Estimated by a model fitted to DFT

YGa2(0001) on top of NdPt2(111) / ML-predicted r2SCAN+rVV10 / ideal work of separation (W_sep) 2.94 J m-2